# Surrogate-model predictions for possibly hypothetical materials (not calculations)

Calculations on a (1 0 1)-oriented SrHf2As2 surface (I4/mmm) with ML-r2SCAN meta-GGA yield a γ_surf of 1.10 J/m².
Calculations on PaScHf (P-3m1) with ML-r2SCAN meta-GGA yield a ρ(300 K) of 65 μΩ·cm.
Calculations on Ti7Fe8Bi16IrO48 (P-1) (at 300 K) with ML-r2SCAN+U yield an isotopically pure lattice thermal conductivity of 1.75 W m-1 K-1.
With ML-r2SCAN meta-GGA, we obtain for Sr9Zr3Sn3N2O15 (P4/mmm) an optical dielectric constant calculated with r2SCAN of 5.44.
Calculations on Nd incorporated on the Ca sublattice (Nd(Ca)) in orthorhombic perovskite potassium calcium fluoride with ML-HSE06 hybrid DFT (remark: further charges may be stable; 4f levels left out) yield a (0/-) level relative to the valence band maximum of 8.65 eV.
Calculations on Ni incorporated on the Mg sublattice (Ni(Mg)) in Mg2TeSe (P-4m2) with ML-HSE06 hybrid DFT (remark: further charges may be stable) yield a (0/-) level relative to the valence band maximum of 1.99 eV.
With ML-r2SCAN meta-GGA, we obtain for a (10-12)-oriented Zr3SiN2 surface (P63/mmc) a WF of 3.36 eV.
Calculations on ZnAlP3 (Pnn2) with ML-r2SCAN and r2SCAN+rVV10 yield a static ε_r of 10.4.
With ML-r2SCAN+U, we obtain for a (1 3 1)-oriented Cu2Si3O8 surface (C2/m) (from the bulk band edges) an ionisation energy of 7.05 eV.
With ML-r2SCAN meta-GGA, we obtain for glassy La0.56Hf0.44O0.86N0.573 (remark: a learned potential made the glass) a static relative permittivity of 25.1.
Calculations on a dilute Rh solute in W (Im-3m) with ML-r2SCAN meta-GGA yield a solution energy relative to the elemental solute of 0.97 eV.
With ML-r2SCAN meta-GGA, we obtain for the (111) surface of Rh3In3Si4 (Im-3m) a WF of 4.37 eV.